ML estimates for possibly hypothetical materials (not simulated directly)

MoSi₂ (110)/single-layer Sb₂Te₃ by ML-r²SCAN+rVV10 with HSE06 band edges (remark: this method failed a lab check) -> Schottky barrier height for electrons -0.24 eV
CuZn (110)/single-layer BiOBr by ML-r²SCAN+rVV10 with HSE06 band edges (remark: this method failed a lab check) -> Schottky barrier height for electrons -0.25 eV
Ca₂N/single-layer GeSe by ML-r²SCAN+rVV10 with HSE06 band edges (remark: this method failed a lab check) -> Schottky barrier height for electrons 0.83 eV
Ir (100)/single-layer WSSe (Se side down) by ML-r²SCAN+rVV10 with HSE06 band edges (remark: this method failed a lab check) -> Schottky barrier height for electrons 1.12 eV